ML estimates for possibly hypothetical materials (not simulated directly).

Calculations on Re(0001) on BP(110) (zinc blende structure) with ML-r²SCAN+rVV10 (remark: this method failed a lab check) yield a work of separation of 3.4 J/m2.

With ML-r²SCAN+rVV10, we obtain for Re(0001) on TiSi-terminated Ti$_{5}$Si$_{3}$(0001) (Mn5Si3 structure) (remark: this method failed a lab check) a work of separation of 4.4 J/m2.

Calculations on Ca(111) on LiTaO$_{3}$(11$\bar{2}$0) (lithium niobate structure) with ML-r²SCAN+rVV10 (remark: this method failed a lab check) yield a work of separation of 1.8 J/m2.

Calculations on AgMg(110) on Ca-terminated CaSnO$_{3}$(010) (orthorhombic perovskite structure) with ML-r²SCAN+rVV10 (remark: this method failed a lab check) yield a work of separation of 0.9 J/m2.

Calculations on Pt(111) on B-terminated MgB$_{2}$(10$\bar{1}$4) (aluminium diboride structure) with ML-r²SCAN+rVV10 (remark: this method failed a lab check) yield a work of separation of 3.6 J/m2.

With ML-r²SCAN+rVV10, we obtain for CuPd(110) on HfO$_{2}$(210) (polar orthorhombic hafnia structure) (remark: this method failed a lab check) a work of separation of 1.4 J/m2.

Calculations on Ag(001) on Al-terminated LiAlO$_{2}$(101) (γ-LiAlO2 structure) with ML-r²SCAN+rVV10 (remark: this method failed a lab check) yield a work of separation of 1.0 J/m2.

Calculations on Ni(111) on BeO(11$\bar{2}$0) (wurtzite structure) with ML-r²SCAN+rVV10 (remark: this method failed a lab check) yield a work of separation of 0.9 J/m2.

Calculations on Fe(110) on BN(110) (zinc blende structure) with ML-r²SCAN+rVV10 (remark: this method failed a lab check) yield a work of separation of 2.5 J/m2.

Calculations on Cr(110) on Pb-terminated PbTiO$_{3}$(100) (tetragonal perovskite structure) with ML-r²SCAN+rVV10 (remark: this method failed a lab check) yield a work of separation of 1.3 J/m2.

With ML-r²SCAN+rVV10, we obtain for AgMg(110) on SnO$_{2}$(110) (rutile structure) (remark: this method failed a lab check) a work of separation of 1.9 J/m2.

With ML-r²SCAN+rVV10, we obtain for CuPd(110) on NiGe(011) (MnP structure) (remark: this method failed a lab check) a work of separation of 2.9 J/m2.